Properties predicted by machine learning for possibly hypothetical materials:

SnCu2TeSe2 in No. 36 by ML-r2SCAN+rVV10 => rigidity modulus 23.0 GPa
CrK2S3 in No. 15 by ML-r2SCAN+rVV10 => rigidity modulus 12.1 GPa
YAlAsP in C2/m by ML-r2SCAN+rVV10 => rigidity modulus 42.4 GPa
Sr8Zr7N14 in R-3m by ML-DFT-r2SCAN => rigidity modulus 101 GPa
LiTlF4 in P3 by ML-r2SCAN+rVV10 => rigidity modulus 32.6 GPa
Sn4SrTe5 in No. 71 by ML-r2SCAN+rVV10 => rigidity modulus 26.7 GPa
Ga2Na2Te3 in No. 12 by ML-r2SCAN+rVV10 => rigidity modulus 14.3 GPa
Cu2PdAl in Fm-3m by ML-DFT-r2SCAN => rigidity modulus 37.9 GPa
HfHgSb2O8 in No. 65 by ML-DFT-r2SCAN => rigidity modulus 73 GPa
Pt2PmB2C in No. 123 by ML-DFT-r2SCAN => rigidity modulus 99 GPa
MgAs3 in No. 58 by ML-DFT-r2SCAN => rigidity modulus 26.7 GPa
BeZnMgO3 in No. 4 by ML-r2SCAN+rVV10 => rigidity modulus 68 GPa
Zn17Zr2 in No. 194 by ML-DFT-r2SCAN => rigidity modulus 64 GPa
Ac2Th2O7 in Fd-3m by ML-r2SCAN+rVV10 => rigidity modulus 65 GPa
HfTi2Nb4 in R-3m by ML-DFT-r2SCAN => rigidity modulus 29.5 GPa
VTaBa2O6 in No. 63 by ML-r2SCAN+U => rigidity modulus 98 GPa
Co6SbPd2Pt in No. 59 by ML-DFT-PBEsol => rigidity modulus 73 GPa
Rb2Ge2S5 in C2/c by ML-DFT-r2SCAN => rigidity modulus 6.6 GPa
Pd15InAlScHf2 in No. 1 by ML-r2SCAN+rVV10 => rigidity modulus 72 GPa
Cs8Ti6In3Ag2As7 in Pm by ML-DFT-r2SCAN => rigidity modulus 10.4 GPa
Ga3Au4CrSr2 in No. 115 by ML-DFT-r2SCAN => rigidity modulus 22.2 GPa
Co7Y3Si2 in No. 166 by ML-DFT-r2SCAN => rigidity modulus 60 GPa
Ac4NiMn3O12 in R-3 by ML-r2SCAN+U => rigidity modulus 80 GPa
CaNa2P2O7 in No. 14 by ML-DFT-r2SCAN => rigidity modulus 28.0 GPa